Neural-network predictions for possibly hypothetical materials.

* amorphous In52Te44Sn4 oxide: ML-r2SCAN+rVV10 (remark: a learned potential made the glass) formation energy -1.55 eV/atom